Rough figures, taken from calculations and perturbed at random.

At the approximate HSE06 level, the top of the highest hop in which the guest moves for $\mathrm{V_{O}}$-mediated $\mathrm{S_{O}}$ diffusion in SnO (P4/nmm, tetragonal, charge state 0) (remark: The lowest form's or the saddle's largest moves, in the smaller cell and then in HSE06, add up to over 0.8 Å, so HSE06's value is less sure) is about 0.99 eV.
We consider $\mathrm{V_{Mo}}$-mediated $\mathrm{Ni_{Mo}}$ diffusion in Mo, for which the approximate r²SCAN activation energy of diffusion is 3.9 eV.
Within approximate r2SCAN+rVV10 with HSE06 band edges, the valence offset (film less substrate) for a rhombohedral RbHoSe$_2$(0001)/hexagonal CdSe(10-10) stack (remark: 4f levels left out) comes to 1.4 eV.
For reference, the approximate HSE06+SOC hole barrier from the first layer into the second for the GaAs–Ga$_{0.8125}$In$_{0.1875}$As heterointerface grown on GaAs(001) is 0.1 eV.
When a film of Pb(111) on CaF$_2$(110) is treated with approximate r2SCAN+rVV10 with HSE06 band edges, the electron barrier is 4.1 eV.
The short answer is that the approximate HSE06 metastable transition level below conduction band (-2/-3) for a pair made of Si on the Zr site and Y on the Zr site in baddeleyite (ZrO$_2$) (remark: some electrons of Si_Zr–Y_Zr(-3) may be the host's own) is about 0.3 eV.
Note that the approximate r2SCAN+rVV10 with HSE06 band edges hole barrier from the lower sheet into the upper for monolayer HfS$_2$ stacked on monolayer WSTe (remark: unreliable, as it has next to no gap; this method failed a lab check: barrier for holes) is about 1.5 eV.
